Surrogate-model predictions

At the surrogate HSE06 level, Ba on Hf's site next to interstitial Mn in monoclinic HfO2 in P21/c shows an association energy for Ba_Hf (q = -2) + Mn_i (q = +2) -> (Ba_Hf–Mn_i) (q = 0) (> 0 is attractive) of 1.48 eV.
According to ML-predicted HSE06, a nearest-neighbor Sn_Al–C_N pair in wurtzite aluminium nitride in P63mc, No. 186 (remark: shallow levels aren't counted) has a (0/1+) donor level above the valence band of 0.91 eV.